| Formula | Symmetry | Case | Theory | Remark | Result |
|---|---|---|---|---|---|
| Co4Sc4K4Te9Se3 | P2, no. 3 | - | ML-HSE06 | - | predicted band gap 1.44 eV |
| TiN(001)/Al2SiO5(101) stack | - | - | ML-r²SCAN+rVV10 | this method failed a lab check | work of separation 0.90 J/m² |
| cubic RbBr(100) deposited on cubic CeO2(110) | - | - | ML-r²SCAN+rVV10 with HSE06 band edges | - | valence offset (film less substrate) -0.18 eV |
| ZnSn2Ba | I-4m2, no. 119 | - | ML-r²SCAN | - | shear modulus 24.7 GPa |
| Pd6AlS4 | Cmcm | (130) surface | ML-r²SCAN+rVV10 | - | work function 5.21 eV |
| CaSnO3/AgTa0.75Nb0.25O3 heterostructure on SrTiO3(001) | - | - | an ML model of a dielectric-dependent hybrid+SOC | this method failed a lab check | electron barrier from the first layer into the second -0.91 eV |
| Ba2WMoO8 | I-4 | at 300 K | ML-r²SCAN | - | isotopically pure lattice thermal conductivity 2.31 W/(m K) |
| ZnHf8Y3N13 (010) | Cc, no. 9 | - | ML-RPBE | - | adsorption energy of H by RPBE -0.47 eV |